Machine-learning estimates, not calculations

Formula & Functional & Interface separation energy [J/m²] \\
\hline
I-4 Cu₂ZnGeTe₄(100) grown on I4/mmm SnF₄(001) & estimated r2SCAN+rVV10 & 0.29 \\
Pa-3 MgSe2(110) on Pm-3m LaAlO3(110) & estimated r2SCAN+rVV10 & 1.04 \\